Estimates for ideal, clean interfaces

Compound	Theory	Remark	Work of separation [J/m²]
cubic Si(100) covered by hexagonal Ru(101̄0)	estimated r2SCAN+rVV10	this method failed a lab check: work of separation	4.2
Al(001)/TiO₂(101) (anatase type)	estimated r2SCAN+rVV10	this method failed a lab check: a work of adhesion's change between two substrates	1